# A fitted model's guesses for known or invented materials (not first-principles results)

1. orthorhombic LaY<sub>2</sub>Si<sub>9</sub>(111) slab (space group Fmmm): ML-r2SCAN work function 3.9 eV
2. hexagonal SiC (space group P6<sub>3</sub>mc), N-on-Si substitution: ML-r2SCAN with HSE06 band edges (remark: further charges may be stable) transition level above valence band (0/-1) 2.1 eV
3. Ga5BTe3As4 (space group P42/mnm), (100) surface: ML-r2SCAN+rVV10 ionization potential 5.1 eV
4. Sm3Cu7Ga4 (space group C2/m), (201) surface: ML-RPBE adsorption energy of C by RPBE 2.5 eV
5. orthorhombic La<sub>6</sub>ZnIn<sub>5</sub>(100) slab (space group Cmmm): ML-r2SCAN work function 3.3 eV
6. a-Al<sub>0.5</sub>Sc<sub>0.34</sub>Mg<sub>0.16</sub>O<sub>1.42</sub>: an ML model of a learned potential density 3.3 g/cm³
7. hexagonal Pr<sub>2</sub>MgNiO<sub>6</sub> (space group P6<sub>3</sub>mc): ML-r2SCAN bulk modulus 162 GPa
8. cubic Sr<sub>2</sub>CeTiO<sub>6</sub> (space group Fm-3m), Sr-site vacancy, in the growth that favours it most: ML-r2SCAN with HSE06 band edges (remark: further charges may be stable) formation energy with Fermi level in mid gap 1.3 eV